README: all listed values are machine-learned estimates of what the stated method would give and should not be cited as calculations or measurements. Some random noise has been added.

Q: What is the ML-DFT-HSE06 binding energy (positive if they attract) (between neutral defects) for interstitial Au next to interstitial F in alpha-SnO (P4/nmm)? A: about 0.83 eV.
This section concerns substitutional Li on the Ge site complexed with an interstitial Ru atom (Li$_\text{Ge}$–Ru$_\text{i}$) in zinc blende SiGe (F-43m, No. 216, ordered mixed crystal), whose binding energy (positive if they attract) (between neutral defects) in ML-DFT-HSE06 is 2.3 eV.
Property: trap binding energy (last interstitial only, all species neutral, positive if trapped); system: the vanadium interstitial bound to a vacancy whose nearest neighbours include four Bi in diamond cubic Si (Fd-3m); ML-DFT-HSE06 value: 1.1 eV.
For the interface segregation energy of a single Nb interstitial at the interface of CaSi (CrB type) on Ge(001) (remark: an idealized interface), ML-DFT-r2SCAN yields -1.5 eV.
Within the ML-DFT-HSE06 approximation, the pairing energy (> 0 is attractive) for neutral defects for a H–Ta defect pair (H_O–Ta_Zn) in wurtzite zinc monoxide takes the value about -0.1 eV.
The predicted binding energy Eb for neutral pair from neutral constituents (isolated defects minus complex) for a defect pair of Re substituting for Ce and a Ce vacancy defect in fluorite ceric oxide, using ML-DFT-HSE06, is about 1.6 eV.
For Ta(110) bonded to MoN(10-10) (δ-MoN structure) with O at a coverage of 0.56 ML in between (remark: not checked against measurements), ML-DFT-r2SCAN gives the relaxed work of separation as about 1.3 J/m².
The ML-DFT-HSE06 functional places the binding energy (positive if they attract) (between neutral defects) for Sc on In's site next to interstitial Ti in CuAu-I ordered InGaAs2 (P-4m2, an ordered alloy) at 0.2 eV.
With the ML-DFT-r2SCAN functional, the energy of segregation (dopant at the optimal interface site minus dopant in the semiconductor) for the amorphous CaO/Si(001) interface with substitutional In on the Si site (remark: an idealized interface; a learned potential made the glass) works out to -0.7 eV.
